Compound, Method, Work of separation without relaxation [J m-2]
ML BiOI/graphite interface, ML-r2SCAN+rVV10, 0.26
monolayer SnSe2 on Ru(10-10), ML-r2SCAN+rVV10, 6.08
ML α-In2Se3 (tetrahedral In down)/NbN (100) interface, ML-r2SCAN+rVV10, 1.47
monolayer BiOCl on Pt(111), ML-r2SCAN+rVV10, 0.46
ML MoSi2N4/Ag (111) interface, ML-r2SCAN+rVV10, 0.45
monolayer SnSe2 on NiAl(110), ML-r2SCAN+rVV10, 4.49
monolayer BiOCl on RuAl(110), ML-r2SCAN+rVV10, 0.52
ML antimonene/Fe (100) interface, ML-r2SCAN+rVV10, 2.68
ML ZrNCl/MoSi2 (110) interface, ML-r2SCAN+rVV10, 0.40
ML phosphorene/Ru (10-10) interface, ML-r2SCAN+rVV10, 5.21
ML SnS/Mo (100) interface, ML-r2SCAN+rVV10, 4.57
ML SnO/Cu (100) interface, ML-r2SCAN+rVV10, 1.24